Estimates, from a fitted model

# ML-estimated dielectric constant; ML-estimated Debye temperature Θ_D [K]; ML-estimated average atomic volume [Å³ per atom]; ML-estimated melting point T_m [K]; ML-estimated formation enthalpy [eV/atom]
CrSi$_{3}$Br$_{2}$O$_{12}$ | 5.4, 320, 15.23, 770, -1.8
SrZrSi$_{3}$O$_{9}$ | 8.0, 560, 13.52, 1900, -3.4
Ba$_{2}$DyTaEu$_{0.0171}$Ca$_{0.0009}$O$_{6.04}$ | 36.6, 410, 15.18, 2800, -3.5
Cu$_{0.7}$Zn$_{0.3}$V$_{2}$O$_{6}$ | 11.4, 400, 12.71, 1200, -2.1
KNb0.7Ta0.3O3 | 325, 470, 13.12, 1700, -2.8
Dy$_{3}$Al$_{5}$O$_{12}$ | 10.7, 640, 10.84, 2200, -3.7
ErNi3F9 | 6.0, 410, 11.73, 1400, -2.9
Li0.85Na0.15CrO2 | 12.1, 680, 8.97, 1900, -2.4